Surrogate-model predictions

zinc-blende SiGe, nearest-neighbour pair of a single Ge vacancy and a single Cr atom replacing Ge, an ordered alloy
functional: ML-predicted HSE06
charge-conserving binding energy for Cr_Ge(0) + v_Ge(-2) → Cr_Ge–v_Ge(-2): 0.64 eV

bixbyite In2O3, Al-on-In substitution next to As at a site normally held by O
functional: surrogate HSE06
pair binding energy (Al_In(0) + As_O(+3) → Al_In–As_O(+3)): 1.25 eV